an ML model of the study of adsorption in HSE06+D4 (starting from r²SCAN's structures) predicts that a GdIr3B2(10-11) slab (P6/mmm) has an adsorption energy of H by HSE06+D4 of -1.05 eV.

ML-r2SCAN gives the (0001) surface of SrMg2Pd3 (P6/mmm) an adsorption energy of H by r2SCAN of -0.62 eV.

ML-r2SCAN gives a RuZn13(001) slab (C2/m) an adsorption energy of H2O by r2SCAN of -0.40 eV.

ML-r2SCAN predicts that a Ni5MnSe8(110) slab (F-43m) has an adsorption energy of H by r2SCAN of -0.07 eV.